Nd2Rh3Ge5 (Ibam); ML-GGA-PBEsol; electron-phonon resistivity at 300 K: 86 uOhm cm
Y6N3SeS2 (C2/m), (010) face; ML-r2SCAN meta-GGA; WF: 2.20 eV
single-layer phosphorene/Co(0001); ML-r2SCAN+rVV10; energy per unit area to separate the interface into unrelaxed slabs: 3.27 J/m^2
GeSi8C9 (P31m); ML-r2SCAN+rVV10; effective mass of electrons: 0.39 mₑ